Machine-learning estimates, not calculations

theta-Al2O3, Be_Al-H_i complex; surrogate HSE06; binding energy for all-neutral constituents 5.55 eV
monoclinic HfO2 (P21/c), P substituting for O next to Sn on the Hf site; ML-HSE06 (remark: shallow levels aren't counted); ε(+7/+5) above the valence band maximum 0.91 eV
wurtzite BeO, nearest-neighbor pair of an extra, interstitial H atom and Sb at a Be site; ML-predicted HSE06; binding energy, neutral complex from neutral partners 4.51 eV
wurtzite ZnO, Ta_Zn substitutional defect in the first coordination shell of Li on the Zn sublattice; ML-estimated HSE06; complex binding energy, Li_Zn(-1) + Ta_Zn(+2) → Li_Zn–Ta_Zn(+1) 1.09 eV
tetragonal rutile SnO2, Mo on Sn's site next to Sr on Sn's site; estimated HSE06 (remark: shallow levels aren't counted); transition level above valence band (+2/+1) 0.13 eV
wurtzite GaN (P63mc), I on the N sublattice and a single N interstitial on neighbouring sites; estimated HSE06 (remark: shallow levels aren't counted); ε(+2/+1) above the valence band maximum 0.61 eV
Si2N2O (Cmc21), Cu_i-K_i complex; estimated HSE06; pair binding energy for a Fermi level at the conduction band's bottom 0.03 eV
α-quartz SiO2, nearest-neighbour configuration of the Re-on-Si substitution and the Fe-on-Si substitution; ML-predicted HSE06 (remark: shallow levels aren't counted); ε(+1/0) − E_V 2.46 eV